crystal & symmetry & functional & vibrational Helmholtz free energy at 1000 K [meV per atom] \\
\hline
MgCaTe2 & Cm & ML-r2SCAN+rVV10 & -465 \\
cadmium germanium diphosphide & Pna2$_{1}$ & ML-r2SCAN meta-GGA & -347 \\
Y3Si14Ru3 & I4mm & ML-r2SCAN meta-GGA & -291 \\
CsSeCl$_{3}$ & Ibam & ML-r2SCAN+rVV10 & -507 \\
ordered Si$_{0.875}$Sn$_{0.125}$O$_{2}$ & P$\bar{3}$m1 & ML-r2SCAN meta-GGA & -116 \\
CuSc5Te8 & F-43m & ML-r2SCAN+rVV10 & -467 \\
Ti$_{3}$Ni$_{4}$Sb$_{4}$ & I$\bar{4}$2m & ML-r2SCAN meta-GGA & -346 \\
ZrCuZn$_{2}$ & Cmmm & ML-r2SCAN meta-GGA & -413 \\
Na$_{2}$Si$_{5}$Ge$_{4}$W$_{2}$O$_{25}$ & C2/c & ML-r2SCAN meta-GGA & -168 \\
FeCo$_{4}$Cu$_{3}$Se$_{2}$O$_{15}$ & P3m1 & ML-r2SCAN+U & -206 \\
MgIn$_{2}$SiAs$_{4}$ & I$\bar{4}$2m & ML-r2SCAN+rVV10 & -387 \\
copper(II) titanate & R$\bar{3}$ & ML-r2SCAN+U & -202 \\
MgFeO2 & I-42d & ML-r2SCAN+U & -210 \\
KTl$_{3}$Se$_{2}$ & C2/m & ML-r2SCAN+rVV10 & -619 \\
U$_{3}$Si$_{3}$Pd$_{4}$S$_{5}$ & P4/nmm & ML-r2SCAN meta-GGA & -377 \\
KCrI$_{8}$ & P4/nmm & ML-r2SCAN meta-GGA & -599 \\
Mo$_{3}$In & Pm$\bar{3}$n & ML-r2SCAN meta-GGA & -360 \\
HfNiSi & Pma2 & ML-r2SCAN meta-GGA & -324 \\
Fr$_{2}$GeTe$_{3}$ & P$\bar{1}$ & ML-r2SCAN+rVV10 & -614 \\
Tl$_{4}$CdTeO$_{6}$ & P$\bar{1}$ & ML-r2SCAN meta-GGA & -388 \\
Mg$_{6}$InGa$_{5}$ & Immm & ML-r2SCAN meta-GGA & -423 \\
Ag$_{5}$AlS$_{4}$ & P2$_{1}$ & ML-r2SCAN+rVV10 & -459 \\
Sr$_{2}$ThSnO$_{6}$ & P2$_{1}$/c & ML-r2SCAN meta-GGA & -284 \\
Ag2CdSiTe2S2 & Fmm2 & ML-r2SCAN+rVV10 & -466 \\
LaFe$_{2}$O$_{4}$Cl & P4/mmm & ML-r2SCAN meta-GGA & -265 \\
LaSc & Cmcm & ML-r2SCAN meta-GGA & -500 \\
Sr$_{2}$MgNi$_{3}$S$_{3}$O$_{13}$ & P$\bar{1}$ & ML-r2SCAN+U & -196 \\
Gd3AlO6 & Cmc21 & ML-r2SCAN meta-GGA & -232 \\
RaLa$_{2}$CrO$_{5}$ & I4/mcm & ML-r2SCAN+U & -322 \\
ZrSn6F16 & C2/c & ML-r2SCAN+rVV10 & -363 \\
Tl$_{2}$Se$_{2}$O$_{7}$ & P1 & ML-r2SCAN meta-GGA & -339 \\
CdNi(SO$_{4}$)$_{2}$ & R$\bar{3}$ & ML-r2SCAN+U & -171 \\